Surrogate-model predictions

crystal  space group  case  theory  result
α-Al2O3  R-3c  Hf on Al's site next to Li on Al's site  ML-predicted HSE06  E_bind for Hf_Al^{+1} + Li_Al^{0} → (Hf_Al–Li_Al)^{+1} (energy cost of separating the pair) 0.62 eV
wurtzite gallium nitride  -  missing N atom next to a missing N atom (V_N–V_N)  ML-predicted HSE06  E_bind for EF at midgap (energy cost of separating the pair) -0.23 eV